# Surrogate-model predictions

NiTe6O13 (space group P-1, #2) | ML-r²SCAN+U | electron effective mass m*: 3.1 mₑ
Cd2Te5S6 (space group P2, #3) | ML-r²SCAN+rVV10 | electron effective mass m*: 0.51 mₑ
K2CaYbAs2 (space group P-4m2) | ML-r²SCAN+rVV10 | electron effective mass m*: 0.56 mₑ
Fr3BaIn3H14 (space group Pnma) | ML-DFT (r2SCAN) | electron effective mass m*: 0.87 mₑ
Sn21Ge3I2Br14O16 (space group P-1, #2) | ML-r²SCAN+rVV10 | electron effective mass m*: 0.90 mₑ
C6H8Ge2As4 (space group P4_2nm, #102) | ML-r²SCAN+rVV10 | electron effective mass m*: 0.70 mₑ
KCoZrS3 (space group P2_1/m, #11) | ML-DFT (r2SCAN) | electron effective mass m*: 0.88 mₑ
CdMnAl4Se8 (space group P-4, #81) | ML-r²SCAN+rVV10 | electron effective mass m*: 0.41 mₑ
Bi3SbAs2F18 (space group P-1, #2) | ML-DFT (r2SCAN) | electron effective mass m*: 1.97 mₑ
AgCoS2 (space group Pna2_1, #33) | ML-HSE06 with spin-orbit coupling where it matters, over all directions | electron effective mass m*: 1.27 mₑ
Ag3ZnF8 (space group Cm, #8) | ML-DFT (r2SCAN) | electron effective mass m*: 9.9 mₑ
Na6Re2Ge4O13 (space group P-3, #147) | ML-r²SCAN+U | electron effective mass m*: 0.57 mₑ
ZnGeSbAs (space group R3, #146) | ML-r²SCAN+rVV10 | electron effective mass m*: 0.106 mₑ
CaHf(AsO4)2 (space group I-4m2) | ML-DFT (r2SCAN) | electron effective mass m*: 0.50 mₑ
Li2ZnGaAg2F9 (space group Fm-3m) | ML-DFT (r2SCAN) | electron effective mass m*: 0.54 mₑ
Ba8AgP5 (space group P1, #1) | ML-r²SCAN+rVV10 | electron effective mass m*: 1.77 mₑ
Sc2BrNCl2 (space group C2/m, #12) | ML-r²SCAN+rVV10 | electron effective mass m*: 1.75 mₑ
TlTaF6 (space group R-3) | ML-DFT (r2SCAN) | electron effective mass m*: 6.3 mₑ
trigonal weberite Na2MnGaF7 | ML-r²SCAN+U+rVV10 | electron effective mass m*: 0.56 mₑ
C3H10CsF4Si (space group P2_1/m, #11) | ML-r²SCAN+rVV10 | electron effective mass m*: 0.76 mₑ
K3InB2F12 (space group Pnma, #62) | ML-r²SCAN+rVV10, without spin-orbit coupling, over all directions | electron effective mass m*: 0.87 mₑ
K2NbF6 (space group P4/mnc, #128) | ML-r²SCAN+rVV10 | electron effective mass m*: 26.5 mₑ
Bi2Cu2O5 (space group Ibam, #72) | ML-r²SCAN+rVV10 | electron effective mass m*: 3.3 mₑ
SrRuTaO6 (space group P312) | ML-HSE06 with spin-orbit coupling where it matters, over all directions | electron effective mass m*: 6.0 mₑ